ML estimates for materials that may not exist.

ML-r2SCAN+rVV10 with HSE06 band edges run on GaAl2As3 [Cmc21], As vacancy (remark: further charges may be stable) finished: trap depth Ec − Et (0/1+) = 1.1 eV
ML-HSE run on CdO [Fm-3m], Si on Cd's site (remark: further charges may be stable) finished: trap depth Ec − Et (0/1+) = 0.0 eV
ML-HSE run on lutetium orthotantalate [No. 14], Ce_Lu (remark: further charges may be stable) finished: trap depth Ec − Et (0/1+) = 1.9 eV
ML-HSE run on barium tetragermanate [No. 150], V_Ge (remark: further charges may be stable) finished: trap depth Ec − Et (0/1+) = 2.9 eV
ML-r2SCAN with HSE06 band edges run on AgZn2BSe4 [I-42m], Zn on Ag's site (remark: further charges may be stable) finished: trap depth Ec − Et (0/1+) = 0.0 eV
ML-HSE run on Ba2SiTeMo2O12 [No. 1], O_i (remark: further charges may be stable) finished: trap depth Ec − Et (0/1+) = 2.8 eV
ML-r2SCAN with HSE06 band edges run on bismuth indate [No. 62], O_i (remark: further charges may be stable) finished: trap depth Ec − Et (0/1+) = 3.1 eV
ML-r2SCAN+rVV10 with HSE06 band edges run on HgCdSeS [No. 160], F_S (remark: further charges may be stable) finished: trap depth Ec − Et (0/1+) = 0.0 eV